Within ML-r2SCAN, Ti9C2O6 in R-3m is found to have a shear modulus of 111 GPa. Mg2Rh2As in P4/mbm was studied in ML-r2SCAN, where its shear modulus equals 42.7 GPa. NaBa2Ge2 in P4/mbm was studied in ML-r2SCAN, where its shear modulus equals 16.0 GPa. Within ML-r2SCAN, Nb7V in I4/mmm is found to have a shear modulus of 30.1 GPa. Within ML-r2SCAN, kurgantaite SrCaB5O9Cl·H2O is found to have a shear modulus of 48.1 GPa. Within ML-r²SCAN+U+rVV10, Ca3Mo2O7 in Cc is found to have a shear modulus of 68 GPa. Sc2Zr2CPt2 in I4/mmm was studied in ML-r2SCAN, where its shear modulus equals 59 GPa. Within ML-r²SCAN+rVV10, NiSiTe4 in Cmc2_1 is found to have a shear modulus of 19.6 GPa. Within ML-r2SCAN, InGaFe2CuMo in Immm is found to have a shear modulus of 63 GPa. Within ML-r2SCAN, KBiW2O8 in I-4 is found to have a shear modulus of 29.7 GPa. Within ML-r²SCAN+U+rVV10, Cs3Bi2B3S2O7 in Cm is found to have a shear modulus of 13.1 GPa. RbBCl3 in Pnnm was studied in ML-r²SCAN+rVV10, where its shear modulus equals 6.7 GPa. Cs23Ti12O35 in P1 was studied in ML-r²SCAN+U, where its shear modulus equals 11.4 GPa. La3Hf2PbSn2 in Cmcm was studied in ML-r2SCAN, where its shear modulus equals 36.6 GPa. Ba2CuAg in R3m was studied in ML-r²SCAN+rVV10, where its shear modulus equals 6.9 GPa. Within ML-r2SCAN, NiPd2O3 in Ama2 is found to have a shear modulus of 45.3 GPa. HfGe in Pnma was studied in ML-r²SCAN+rVV10, where its shear modulus equals 78 GPa. Sm3PtAlS7 in P6_3 was studied in ML-r2SCAN, where its shear modulus equals 32.1 GPa. MgTa2Cd8Al in P3m1 was studied in ML-r2SCAN, where its shear modulus equals 35.9 GPa. ScPdAgGa in F-43m was studied in ML-r2SCAN, where its shear modulus equals 23.2 GPa. Within ML-r²SCAN+D4, HfBr in R-3m is found to have a shear modulus of 18.9 GPa. Within ML-r2SCAN, CeGa2Al2 in I4/mmm is found to have a shear modulus of 34.9 GPa. Within ML-r2SCAN, LaBe3In2B9O21 in Cm is found to have a shear modulus of 87 GPa. Mg2Mo3N5 in P-6m2 was studied in ML-r2SCAN, where its shear modulus equals 193 GPa.